{"formula": "Im-3m Fe(100) on P63mc CdS(10-10)", "xc": "ML-r2SCAN+rVV10", "remark": "this method failed a lab check", "work of separation (WoS) [J/m²]": 1.55}
{"formula": "In6AsP5", "sg": "C222", "case": "In vacancy", "xc": "ML-r2SCAN with HSE06 band edges", "remark": "further charges may be stable", "transition level ε(-1/0) measured from the VBM [eV]": 0.90}
{"formula": "Th2Zn3Ni2Mo(0001)", "sg": "P312", "xc": "an ML model of the study of adsorption in HSE06 (starting from r2SCAN's structures)", "ΔE_H* (HSE06) [eV]": -0.80}
{"formula": "amorphous Ti55Cu36Fe9 oxide", "xc": "ML-r2SCAN with HSE06's shift", "remark": "a learned potential made the glass; this method failed a lab check", "predicted Tauc bandgap Eg [eV]": 3.71}
{"formula": "Sc3Sb4", "sg": "P6/mmm", "xc": "ML-r2SCAN", "predicted band-gap energy [eV]": 0.00}
{"formula": "Sb(BO3)(TeO3)", "sg": "P-1", "xc": "ML-r2SCAN+rVV10", "predicted band-gap energy [eV]": 3.69}
{"formula": "non-crystalline zinc magnesium titanium oxide (Mg/(Zn+Mg+Ti) = 0.21, Ti/(Zn+Mg+Ti) = 0.11)", "xc": "ML-r2SCAN+rVV10", "remark": "a learned potential made the glass", "Young's modulus E [GPa]": 98}
{"formula": "Ge3TiO8", "sg": "P6_3mc", "case": "T = 300 K", "xc": "ML-r2SCAN+U", "lattice thermal conductivity without isotope scattering [W/m-K]": 15.1}
{"formula": "Cs6K2Th6Sn4Te21", "sg": "P-1", "xc": "ML-r2SCAN+rVV10", "CBM effective mass [m₀]": 1.56}
{"formula": "Zr2CuTe4 bilayer", "xc": "ML-r2SCAN+rVV10", "remark": "this method failed a lab check", "reversible work of separation per unit interface area [J/m²]": 0.362}
{"formula": "Si0.25Ge0.75/ZnS0.375Se0.625 heterojunction, (001) orientation, at the in-plane lattice constant of AlAs0.625P0.375", "xc": "ML-HSE06 + SOC", "remark": "this method failed a lab check", "conduction band step from Si0.25Ge0.75 to ZnS0.375Se0.625 [eV]": 0.02}
{"formula": "V6CrSi", "sg": "Pm-3", "xc": "ML-r2SCAN", "predicted band-gap energy [eV]": 0.00}
{"formula": "LaZn (110) contact on BaMg2Sb2 (0001), coincidence cell 2", "xc": "ML-r2SCAN+rVV10 with HSE06 band edges", "remark": "this method failed a lab check", "n-SBH [eV]": 0.21}
{"formula": "Y5Ag4In", "sg": "P4/mmm", "xc": "ML-r2SCAN", "plasma energy ħω_p [eV]": 3.96}
{"formula": "Mg2GeF6", "sg": "Fm-3m", "xc": "ML-r2SCAN", "valence-band hole effective mass [m₀]": 2.15}
{"formula": "Cmcm YGe3(010) on Cmc21 Ag5SbS4(010)", "xc": "ML-r2SCAN+rVV10 with HSE06 band edges", "remark": "this method failed a lab check", "n-SBH [eV]": 0.52}